ML-r2SCAN predicts that Ca2Ir2Ge in C2/c has an enthalpy of formation of -0.7 eV atom⁻¹.

ML-r2SCAN gives Ca3ZnO4 (210) in Pmn21 an E_surf of 0.8 J/m2.

ML-r²SCAN+rVV10 gives amorphous Al48Hf44Pb8 oxide (remark: a learned potential made the glass) a density (d) of 6.9 g/cm³.

ML-RPBE gives the (10-11) surface of Sr2Mn2Ni15 in R-3m a CH3 adsorption energy (RPBE) of 0.5 eV.

ML-r2SCAN predicts that paired Cd-on-Cs and Cs-on-Cd antisites in Cs3Cd2F7 in I4/mmm (charge: 0) has a formation energy of a pair of neighbouring anti-site defects of 2.5 eV.

ML-r2SCAN predicts that Tl2CrO4 in Pnma has an average electron effective mass of 3 m_0.

ML-r²SCAN+rVV10 with HSE06 band edges predicts that monolayer PdS2 on Cu(111) (remark: this method failed a lab check) has an n-SBH of 0.6 eV.

ML-r²SCAN+rVV10 gives La2Hf2TeP2Se in P1 a plasma frequency of 2.5 eV.

ML-r2SCAN predicts that a solid solution of zirconium in nickel at a temperature of 650 K has a free energy of grain boundary segregation of -1.1 eV.

ML-r²SCAN+U gives LiCuO2 (010) in Cmcm an IP of 6.2 eV.

ML-r²SCAN+rVV10 with HSE06 band edges predicts that P21/m Bi2In4S9(001) on P-3m1 BaMg2P2(0001) has a valence band offset Ev(Bi2In4S9) − Ev(BaMg2P2) of -0.9 eV.

ML-r²SCAN+rVV10 gives P31c Si3N4(10-10) covered by Ia-3 Sc2O3(110) (remark: this method failed a lab check) an interface separation energy of 2.8 J/m2.

ML-r²SCAN0 gives ScHfF7 in P21 an ion-clamped dielectric constant of 2.1.

ML-r²SCAN+rVV10 gives the Ru(0001)/WSi2N4 monolayer contact an unrelaxed separation energy per unit area of 0.5 J/m2.

ML-r2SCAN gives SrHfSc3Ir in R-3m a shear modulus μ of 25 GPa.

ML-r2SCAN gives the (101) surface of CeP4O12 in Pbcn an IP of 8.4 eV.

ML-r2SCAN predicts that GaHfN2 in P-3m1 has an enthalpy of formation of -1.0 eV atom⁻¹.

ML-r²SCAN+rVV10 predicts that Mg4SiBr4 in C2/m has an average electron effective mass of 0.4 m_0.

ML-HSE06 gives Tl4Sb4S11 in Pnnm an estimated band gap Eg of 1.7 eV.

ML-PBEsol gives Sc2RuIr (111) in Fm-3m a work function Φ of 3.8 eV.

an ML model of the study of adsorption in HSE06 (starting from r²SCAN's structures) predicts that the (20-1) surface of TaGeAs in C2/m has a DFT-HSE06 adsorption energy of atomic hydrogen of -0.2 eV.

ML-r²SCAN+rVV10 with HSE06 band edges gives F-43m AlP(110) grown on P63/mmc MoSe2(0001) a valence band offset Ev(AlP) − Ev(MoSe2) of -0.9 eV.

ML-HSE06 + spin-orbit coupling predicts that the interface of GaAs with In0.0625Al0.5625Ga0.375As0.3125P0.6875, strained to InP (001) (remark: this method failed a lab check) has a valence band offset Ev(GaAs) − Ev(In0.0625Al0.5625Ga0.375As0.3125P0.6875) of 0.5 eV.

ML-r²SCAN with HSE06 band edges gives VRh on 4H-SiC(0001) (remark: this method failed a lab check) an n-SBH of 1.3 eV.